{"compound": "Ga2NbB5", "space_group": "Cmcm", "method": "ML-r2SCAN meta-GGA", "predicted electronic band gap [eV]": 0.00}
{"compound": "MnNi2Pt3", "space_group": "P-3m1", "method": "ML-r2SCAN meta-GGA", "predicted electronic band gap [eV]": 0.00}
{"compound": "BaAl2Si2", "space_group": "Cmcm", "method": "ML-r2SCAN meta-GGA", "predicted electronic band gap [eV]": 0.00}
{"compound": "Ba5P3", "space_group": "Cmcm", "method": "ML-r2SCAN+rVV10", "predicted electronic band gap [eV]": 0.00}
{"compound": "TiCuTlSe3", "space_group": "P21/m", "method": "ML-r2SCAN meta-GGA", "predicted electronic band gap [eV]": 0.28}
{"compound": "Ba2Y3Si7", "space_group": "Cmcm", "method": "ML-r2SCAN meta-GGA", "predicted electronic band gap [eV]": 0.00}
{"compound": "GaLaSe2", "space_group": "P21/m", "method": "ML-r2SCAN meta-GGA", "predicted electronic band gap [eV]": 1.19}
{"compound": "Ag6NbTaO6F6", "space_group": "P-1", "method": "ML-r2SCANh", "predicted electronic band gap [eV]": 1.37}